Machine-learning estimates, not calculations

Compound & Functional & Remark & W$_{sep}$ [J m⁻²] \\
\hline
P6/mmm LaCu$_2$(10$\bar{1}$1)/P$\bar{6}$m2 NbN(10$\bar{1}$2) & estimated r²SCAN+rVV10 & - & 3.37 \\
P4$_1$2$_1$2 Ti$_5$Si$_4$(001)/Fm$\bar{3}$m Al(111) & estimated r²SCAN+rVV10 & - & 2.86 \\
Ccce AuSn4(001) on P42/nmc Nb4O5(201) & estimated r²SCAN+rVV10 & - & 1.22 \\
Fd-3m NdPt2(111) on Fddd RuGa2(001) & estimated r²SCAN+rVV10 & this method failed a lab check: work of separation & 3.16 \\